SnS (100) on top of LaN (100) was studied in ML-r2SCAN+rVV10 (remark: this method failed a lab check), where its work of separation W_sep equals 0.87 J m-2.